| formula | symmetry | functional | cell volume per atom [Å^3/atom] |
|---|---|---|---|
| K₂₄MgCd₇I₄₀ | I4̄m2 | ML-HSEsol | 41.8 |
| AlNi₆Tl₆ | R3̄m | ML-DFT (r2SCAN) | 18.8 |